## 1L-ZrS3/In (001)
ML-r2SCAN+rVV10 results
work of adhesion W_adh for rigid separation: 0.38 J m⁻²

## FMgSbSr(001) [P4/nmm], from the bulk band edges
ML-DFT-HSE06 results
ionisation energy: 3.59 eV

## ordered Sn0.25Ge0.75Te0.5Se0.125S0.375(010) [P222]
ML-RPBE results
RPBE ΔE_ads(*N): 1.76 eV

## 1L-Sb2Te3/Mo (100)
ML-r2SCAN+rVV10 results
work of adhesion W_adh for rigid separation: 4.07 J m⁻²

## CaCu2S2 [P-3m1], point defect Pr_{Ca}
ML-DFT-HSE06 results
remark: further charges may be stable; 4f levels left out
E(+/0) - E_VBM: 2.28 eV

## amorphous As70Ta30 oxide
ML-DFT-r2SCAN results
remark: a learned potential made the glass
predicted bandgap with tail states: 3.42 eV

## non-crystalline yttrium silicon titanium oxynitride (Si/(Y+Si+Ti) = 0.38, Ti/(Y+Si+Ti) = 0.11, N/(N+O) = 0.35)
ML-DFT-r2SCAN results
remark: a learned potential made the glass
energy of formation per atom: -2.70 eV/atom

## In2Te2S [Imm2]
ML-r2SCAN+rVV10 results
bulk modulus: 25.1 GPa

## LiNi2O5P [Cc]
ML-r2SCAN+U results
bulk modulus: 131 GPa

## GaP0.5625Sb0.4375/AlAs0.25Sb0.75 heterojunction, (001) orientation, at the in-plane lattice constant of InP
ML-HSE06 with spin–orbit coupling results
remark: this method failed a lab check
ΔEc (AlAs0.25Sb0.75 relative to GaP0.5625Sb0.4375): 0.18 eV

## Cs3RbPb2Sn2 [C2], (10-1) surface
ML-r2SCAN+rVV10 results
ionisation energy: 2.16 eV

## non-crystalline Ga0.14P0.34Te0.52
ML-r2SCAN+rVV10 results
remark: a learned potential made the glass
ΔE_form: 0.00 eV/atom

## AlAs0.875P0.125/Zn0.875Cd0.125S0.5Se0.375Te0.125 heterojunction, (001) orientation, at the in-plane lattice constant of GaAs
ML-HSE06 with spin–orbit coupling results
remark: this method failed a lab check
ΔEc (Zn0.875Cd0.125S0.5Se0.375Te0.125 relative to AlAs0.875P0.125): -0.15 eV

## LiPSc2Se2 [I-4m2], point defect Si_{P}, in the growth regime where the defect forms most readily
ML-r2SCAN+rVV10 with HSE06 band edges results
remark: further charges may be stable
defect formation energy E^f for a mid-gap Fermi level: 1.18 eV

## FeLi2O4Ti [Imma]
ML-r2SCAN+U results
bulk modulus: 129 GPa

## Bi2Te2S [R-3m], Bi and Te on each other's sites, charge: 0
ML-r2SCAN+rVV10 results
defect formation energy E_form of a closely spaced antisite pair: 1.64 eV

## non-crystalline Si0.56La0.36Ca0.08O1.74
ML-r2SCAN+rVV10 results
remark: a learned potential made the glass
mass density: 4.12 g/cm3

## Be3GeIn5La9S25 [R3m]
ML-r2SCAN and HSE06 results
static dielectric constant ε0: 19.7

## As4Mg4O16Sb(010) [Cm], from the bulk band edges
ML-DFT-r2SCAN results
ionisation energy: 5.71 eV

## Al4Ba3Zn4 [Immm]
ML-DFT-r2SCAN results
formation enthalpy: -0.22 eV/atom

## Fm-3m TbN (100)/Ima2 Ba2In2O5 (100) stack
ML-r2SCAN+rVV10 results
remark: this method failed a lab check
W_sep: 1.73 J m⁻²

## BaSn0.25Ti0.75O3/Ba0.5Sr0.5HfO3 heterojunction, (001) orientation, at the in-plane lattice constant of BaSnO3
an ML model of a dielectric-dependent hybrid with spin–orbit coupling results
remark: this method failed a lab check
ΔEv (BaSn0.25Ti0.75O3 relative to Ba0.5Sr0.5HfO3): 0.54 eV

## Al6C9Sb2TlZr6 [P-3m1], neutral point defect v_{Sb}, Sb-rich growth conditions
ML-DFT-r2SCAN results
defect formation energy: 0.85 eV

## SrHfO3 (001) (orthorhombic perovskite type)/Pt3Sn (111) interface
ML-r2SCAN+rVV10 with HSE06 band edges results
n-type barrier height: 2.73 eV

## O3SnSr [Pnma], point defect Li_{Sr}, in the growth regime where the defect forms most readily
ML-r2SCAN with HSE06 band edges results
remark: further charges may be stable
defect formation energy E^f for a mid-gap Fermi level: 1.63 eV

## Fm-3m SrS (100)/Pnma PbCl2 (100) stack
ML-r2SCAN+rVV10 results
remark: this method failed a lab check
W_sep: 0.48 J m⁻²

## BaGa2HfO6 [R-3c]
ML-DD-RSH-CAM with spin-orbit coupling results
predicted electronic band gap: 7.05 eV

## AlBe2NO2 [R3m]
ML-DFT-r2SCAN results
directionally averaged lattice thermal conductivity κl at 300 K for a monoisotopic composition (Peierls–Boltzmann equation, r2SCAN): 102 W/m-K

## Mn5MoO8 [C2/m]
ML-r2SCAN+U results
electron effective mass m*: 2.9 m_e

## FeK4O4 [P-1]
ML-r2SCAN+U and HSE06 results
optical dielectric constant: 2.95

## ordered Al2CSe0.5S0.5 [P3m1]
ML-DFT-r2SCAN results
directionally averaged lattice thermal conductivity κl at 300 K for a monoisotopic composition (Peierls–Boltzmann equation, r2SCAN): 57 W/m-K

## Cu2CdGeTe3S [Cm], Mg on Cu's site, in the growth that favours it most
ML-r2SCAN+rVV10 with HSE06 band edges results
remark: further charges may be stable
defect formation energy E^f for a mid-gap Fermi level: 1.07 eV